ML-r2SCAN predicts that CaInLaMgRu₂ (P4/mmm, No. 123) has a √⟨v_F²⟩ of 4.29 ×10⁵ m/s.
ML-r2SCAN predicts that Al₁₄BaCrPd₂ (P6/mmm, No. 191) has a √⟨v_F²⟩ of 5.24 ×10⁵ m/s.
ML-r2SCAN predicts that Al₇Fe₃In₆W₃ (R3̄m, No. 166) has a √⟨v_F²⟩ of 3.31 ×10⁵ m/s.
ML-r2SCAN predicts that CuIn₃Ti₄ (P4/mmm, No. 123) has a √⟨v_F²⟩ of 3.26 ×10⁵ m/s.
ML-r2SCAN gives Fe₂Ni₂Rh (C2/m, No. 12) a √⟨v_F²⟩ of 4.27 ×10⁵ m/s.
ML-r2SCAN predicts that Ce₇Rh₄Sc₇Y₃Zn (Cm, No. 8) has a √⟨v_F²⟩ of 1.32 ×10⁵ m/s.
ML-r2SCAN gives Nb2MnCrC (P4/mmm) a √⟨v_F²⟩ of 3.51 ×10⁵ m/s.
ML-r2SCAN predicts that ScNi4Si (Cmmm) has a √⟨v_F²⟩ of 4.13 ×10⁵ m/s.
ML-r2SCAN gives Y5Fe2Pt (I4/mcm) a √⟨v_F²⟩ of 1.84 ×10⁵ m/s.
ML-r2SCAN predicts that Ca₃Cu₂Pt₄ (C2/m, No. 12) has a √⟨v_F²⟩ of 5.23 ×10⁵ m/s.
ML-r2SCAN predicts that BaBi₂Ni₅SbZr₂ (P1, No. 1) has a √⟨v_F²⟩ of 2.79 ×10⁵ m/s.
ML-r2SCAN gives V2CrB2 (P4/mbm) a √⟨v_F²⟩ of 3.29 ×10⁵ m/s.
ML-r2SCAN predicts that Ag₆InMg₃ (P2₁/m, No. 11) has a √⟨v_F²⟩ of 10.7 ×10⁵ m/s.
ML-r2SCAN predicts that As₃Ca₂S₄Sn (P4̄m2, No. 115) has a √⟨v_F²⟩ of 7.10 ×10⁵ m/s.
ML-r²SCAN+rVV10 gives Ag₃Cu₃Pb (P6₃/m, No. 176) a √⟨v_F²⟩ of 8.4 ×10⁵ m/s.
ML-r²SCAN+rVV10 predicts that CaSb₂Sr₃ (Immm, No. 71) has a √⟨v_F²⟩ of 2.51 ×10⁵ m/s.